Learned estimates of DFT results for possibly hypothetical materials:

| compound | space group | method | result |
|---|---|---|---|
| rhombohedral Y-Ag-Ti compound Y2AgTi16 | R3m | ML-r²SCAN | transverse sound velocity 3.00 km s⁻¹ |
| monoclinic barium indium fluoride Ba2InF7 | P21/c | ML-r2SCAN shifted to the HSE06 gap | 589 nm birefringence 0.0055 |